Estimated by a model fitted to DFT

| Formula | Method | Remark | Work of separation [J/m²] |
|---|---|---|---|
| film of tetragonal Nb5Te4(110) on cubic YB12(110) | ML-estimated r2SCAN+rVV10 | - | 1.72 |
| film of orthorhombic TiSi(110) on rhombohedral MgTiO3(10-14) | ML-estimated r2SCAN+rVV10 | this method failed a lab check: work of separation | 1.65 |
| Pm-3m SrMnO3(100) on Fd-3m MgSc2S4(100) | ML-estimated r2SCAN+rVV10 | - | 1.79 |
| P-31m CaSb2O6(10-12) on R-3m Ca2PI(0001) | ML-estimated r2SCAN+rVV10 | - | 0.28 |
| film of cubic LiGa(111) on cubic MgCu2(111) | ML-estimated r2SCAN+rVV10 | - | 1.93 |
| film of tetragonal NbIr(100) on tetragonal PbF4(001) | ML-estimated r2SCAN+rVV10 | this method failed a lab check: work of separation | 6.58 |
| Pnma SrCO3(101) on P-31m SrSb2O6(10-12) | ML-estimated r2SCAN+rVV10 | - | 1.14 |
| film of orthorhombic NiSb2(101) on tetragonal InGaSb2(001) [zincblende (100)] | ML-estimated r2SCAN+rVV10 | this method failed a lab check: work of separation | 1.06 |
| P63/mmc ZrNi3(10-11) on Fm-3m MgSe(100) | ML-estimated r2SCAN+rVV10 | this method failed a lab check: work of separation | 1.73 |
| film of orthorhombic SrSn(001) on cubic Cu(110) | ML-estimated r2SCAN+rVV10 | - | 1.76 |
| film of cubic ZrW2(110) on orthorhombic CdP2(100) | ML-estimated r2SCAN+rVV10 | this method failed a lab check: work of separation | 2.63 |
| film of orthorhombic PdGe(011) on monoclinic TaON(11-1) | ML-estimated r2SCAN+rVV10 | this method failed a lab check: work of separation | 1.11 |
| P63/mmc Hf(0001) on Pnma SrRuO3(010) | ML-estimated r2SCAN+rVV10 | - | 6.02 |
| P63/mmc Mg(0001) on Pm-3m YZn(110) | ML-estimated r2SCAN+rVV10 | - | 1.68 |
| film of hexagonal BN(0001) on monoclinic MgV2O6(001) | ML-estimated r2SCAN+rVV10 | - | 0.27 |
| film of cubic SrMg(110) on tetragonal V8N(110) | ML-estimated r2SCAN+rVV10 | - | 2.13 |